Machine-learning estimates, not calculations

estimated r2SCAN+rVV10 gives cubic gallium arsenide (100)/cubic boron arsenide (110) a work of interfacial separation of 1.52 J m-2. estimated r2SCAN+rVV10 predicts that tetragonal copper aluminum diselenide (110)/trigonal silicon nitride (10-10) has a work of interfacial separation of 1.84 J m-2.